Estimated by a model fitted to DFT

Within ML-predicted r2SCAN+rVV10, orthorhombic Rb2Se3(010) on top of rhombohedral RbLaO2(10-14) is found to have a work of separation of 0.5 J/m².